Learned estimates of DFT results for known or invented materials:

a film of Fe(110) on wolframite-structured MgWO4(010) was studied in ML-r²SCAN+rVV10 with HSE06 band edges, where its electron barrier height equals 0.6 eV.